A fitted model's guesses for real and hypothetical materials (not calculations)

[ML-r2SCAN+rVV10] melt-quenched amorphous SnO2-SiO2-ZnO-TeO2 (molar ratio 47:25:20:8) (remark: a learned potential made the glass): Young's modulus = 93 GPa
[ML-r2SCAN+rVV10] melt-quenched amorphous Se47As35S18 (remark: a learned potential made the glass): Young's modulus = 14.2 GPa
[ML-r2SCAN+rVV10] melt-quenched amorphous HfO2-Nb2O5-ZnO (molar ratio 75.4:9.3:15.3) (remark: a learned potential made the glass): Young's modulus = 132 GPa
[ML-r2SCAN+rVV10] melt-quenched amorphous Te74Se22Ag4 (remark: a learned potential made the glass): Young's modulus = 20.2 GPa
[ML-r2SCAN+rVV10] melt-quenched amorphous La2O3-Nb2O5-ZrO2 (molar ratio 49.1:36.1:14.8) (remark: a learned potential made the glass): Young's modulus = 82 GPa
[ML-r2SCAN+rVV10] melt-quenched amorphous Si0.66Zr0.19Mg0.15O1.3N0.37 (remark: a learned potential made the glass): Young's modulus = 110 GPa
[ML-r2SCAN+rVV10] amorphous In29As14Se57 (remark: a learned potential made the glass): Young's modulus = 28.6 GPa
[ML-r2SCAN+rVV10] melt-quenched amorphous Si0.73Nb0.27O0.9N0.83 (remark: a learned potential made the glass): Young's modulus = 136 GPa